Sc3Rh2IrSn3 (P-62m, no. 189) was studied in ML-DFT (r2SCAN), where its mean sound speed equals 2.58 km/s. Fe2NiRh5 (I4/mmm, no. 139) was studied in ML-DFT (r2SCAN), where its mean sound speed equals 3.60 km/s. Ba8La2Hf12Mn3Rh10 (Cmcm) was studied in ML-DFT (r2SCAN), where its mean sound speed equals 1.79 km/s. K3Rb3P4Se6S6 (P-3m1, no. 164) was studied in ML-r²SCAN+rVV10, where its mean sound speed equals 1.70 km/s. Within ML-DFT (r2SCAN), Zr5AgSn3PbF29 (P-1, no. 2) is found to have a mean sound speed of 2.22 km/s. Ba2La3Dy3Ni4Pd4 (Pm) was studied in ML-DFT (r2SCAN), where its mean sound speed equals 1.61 km/s. TlErP2S6 (P21, no. 4) was studied in ML-r²SCAN+rVV10, where its mean sound speed equals 2.11 km/s. Within ML-DFT (r2SCAN), Co4IrPt4 (I4/mmm, no. 139) is found to have a mean sound speed of 2.71 km/s.